# Approximate values from a learned model for materials that may not exist (not first-principles results)

We ran ML-r²SCAN+rVV10 on 89.5SiO2·10.5La2O3 glass (remark: a learned potential made the glass) and found that its Young's modulus is 65 GPa.